Estimates for ideal, clean interfaces

[ML-r2SCAN+rVV10] Fm-3m CaF2(111) on R-3m Ba3As2O8(0001): work of separation W_sep = 0.34 J/m2
[ML-r2SCAN+rVV10] hexagonal Zr5Al3C(10-10)/L21 Co2FeAl(110) stack: work of separation W_sep = 3.8 J/m2
[ML-r2SCAN+rVV10] hexagonal Sr(0001)/orthorhombic Sr2Sn(100) stack (remark: this method failed a lab check: work of separation): work of separation W_sep = 0.65 J/m2
[ML-r2SCAN+rVV10] rhombohedral RbSmS2(0001)/trigonal Ac2O3(0001) stack: work of separation W_sep = 0.13 J/m2
[ML-r2SCAN+rVV10] orthorhombic TcP3(100)/ferroelectric orthorhombic HfO2(100) stack: work of separation W_sep = 0.81 J/m2
[ML-r2SCAN+rVV10] hexagonal Ta3AlC2(0001)/Mn5Si3-type Y5Si3(0001) stack: work of separation W_sep = 3.64 J/m2
[ML-r2SCAN+rVV10] hexagonal NbAu2(10-11)/trigonal BiPO4(10-10) stack (remark: this method failed a lab check: work of separation): work of separation W_sep = 1.26 J/m2
[ML-r2SCAN+rVV10] cubic Xe(111)/wurtz-stannite Cu2CdSiS4(010) stack: work of separation W_sep = 0.21 J/m2